Surrogate-model predictions

{"compound": "monoclinic HfO2", "space_group": "P21/c", "system": "interstitial Li next to interstitial N", "method": "ML-predicted HSE06 hybrid DFT", "binding energy E_b (> 0 is attractive) for (Liᵢ-Nᵢ)³⁺ from Liᵢ⁺ + Nᵢ²⁺ [eV]": -0.17}
{"compound": "corundum (Al₂O₃)", "system": "(Y_Al–P_Al) defect complex", "method": "ML-predicted HSE06 hybrid DFT", "binding energy E_b (> 0 is attractive) for (P_Al-Y_Al)²⁻ from P_Al²⁻ + Y_Al⁰ [eV]": 0.64}